Surrogate-model predictions

Within estimated r²SCAN+rVV10, C2/m Nb2Se(001) on Fm-3m Rh(111) is found to have a W_sep of 2.6 J m-2.
Within estimated r²SCAN+rVV10, Fm-3m MgO(100) on P4/nmm NaMgAs(001) is found to have a W_sep of 0.43 J m-2.